Neural-network predictions for real and hypothetical materials (not calculations).

1. GaP (#216), oxygen at the phosphorus position (O_P): ML-r2SCAN with HSE06 band edges (remark: further charges may be stable) transition level above valence band (+1/0) 1.23 eV
2. CaMg2As2 (P-3m1), Mn on Ca's site: ML-r2SCAN with HSE06 band edges (remark: further charges may be stable) transition level above valence band (+1/0) 0.01 eV